Surrogate-model predictions

Within ML-predicted HSE06, Mg on Hf's site next to Nb on Hf's site in HfO2 (Pca21) is found to have a binding energy (positive if they attract) (Mg_Hf(+1) + Nb_Hf(+1) → Mg_Hf–Nb_Hf(+2)) of 0.29 eV.

Within surrogate HSE06, the Zr_Mo-Mo_i pair in bulk 2H-MoS2 is found to have a reaction energy gain for Zr_Mo(-2) + Mo_i(+2) → Zr_Mo–Mo_i(0) of 2.02 eV.